Formula  Space group  System  Functional  Remark  Result
K2CaRh4Sn3  P-4m2  -  ML-DFT (r2SCAN)  -  B0 58 GPa
monoclinic TiNb5N4  C2/m, #12  (11-2) slab  ML-RPBE  -  E_ads(N) from RPBE -2.89 eV
cubic BaPrMgOsO6  F-43m, #216  (210) slab  ML-DFT (r2SCAN)  4f levels left out  ionisation energy 3.63 eV
rhombohedral Ca3Gd4O9  R3, #146  -  ML-DFT (r2SCAN)  -  hole effective mass 4.6 m_e
AlxGa1−xN (x = 0.8125)/In0.125Al0.4375Ga0.4375N interface on GaN(0001)  -  -  ML-HSE06 with spin–orbit coupling  this method failed a lab check  CBM of In0.125Al0.4375Ga0.4375N relative to Al0.8125Ga0.1875N -0.92 eV
cubic CsBi  Fm-3m, #225  (100) slab  ML-DFT (r2SCAN)  -  work function Φ 2.27 eV
OsBiAl2  P4/mmm  (112) surface  ML-DFT (r2SCAN)  -  work function Φ 4.32 eV
tetragonal Hf3ZrNi4MoAs5  P-42m, #111  -  ML-DFT-PBEsol  -  intrinsic resistivity at 300 K 61 μΩ cm
Mg2PdAl  F-43m  (110) surface  ML-DFT (r2SCAN)  -  specific surface energy 0.90 J/m^2
Zr34.3Al1.4O51.4N12.9 glass  -  -  ML-r²SCAN+rVV10  a learned potential made the glass  ΔE_form -3.22 eV/atom
monoclinic C4H16I4N2S2Th  P2_1/c, #14  (010) slab, from the bulk band edges  ML-hybrid DFT (HSE06)  -  ionisation energy 6.31 eV
Si2N2O(100) deposited on cubic C(110)  -  -  ML-r²SCAN+rVV10  this method failed a lab check  work of separation per unit area 3.29 J/m^2
Ir(001) coating on Mo-terminated tungsten carbide-structured MoC(0001)  -  -  ML-r²SCAN+rVV10  this method failed a lab check  interface separation energy 6.24 J/m^2
Al20.2La13.2Si4.3Ti1.2O61.1 glass  -  -  an ML model of a learned potential  -  specific mass 4.22 g/cm^3
Pd3S(110) deposited on Ga3PO7(11-20)  -  -  ML-r²SCAN+rVV10  this method failed a lab check  work of separation per unit area 1.61 J/m^2
ScFe2Sb3  P63/mmc  -  ML-DFT (r2SCAN)  -  B0 71 GPa